Estimated by a model fitted to DFT

Compound & Method & Remark & W$_{sep}$ [J/m²] \\
\hline
Cu(111) (Fm$\bar{3}$m)/CsPbF$_3$(110) (Pm$\bar{3}$m) & surrogate r2SCAN+rVV10 & this method failed a lab check: work of separation & 0.6 \\
K(111) (Im$\bar{3}$m)/AuZn(100) (Pm$\bar{3}$m) & surrogate r2SCAN+rVV10 & - & 1.3 \\
Ti$_3$Al(0001) (P6$_3$/mmc)/ZnPdF$_6$(0001) (R$\bar{3}$) & surrogate r2SCAN+rVV10 & this method failed a lab check: work of separation & 8.2 \\
MoGe$_2$(101) (Pnma)/Cu$_2$HgSiSe$_4$(110) (Pmn2$_1$) & surrogate r2SCAN+rVV10 & this method failed a lab check: work of separation & 1.3 \\
R-3m Pt3Te4(0001) on F-43m AlP(111)B & surrogate r2SCAN+rVV10 & this method failed a lab check: work of separation & 0.3 \\
Fm-3m TiN(100) on P6/mmm HfB2(0001) & surrogate r2SCAN+rVV10 & - & 3.2 \\
SiTe$_2$(10$\bar{1}$0) (P$\bar{3}$m1)/NiSb(0001) (P6$_3$/mmc) & surrogate r2SCAN+rVV10 & - & 2.4 \\
Fm-3m Co2MnAl(100) on Pnma YCuS2(100) & surrogate r2SCAN+rVV10 & this method failed a lab check: work of separation & 1.6 \\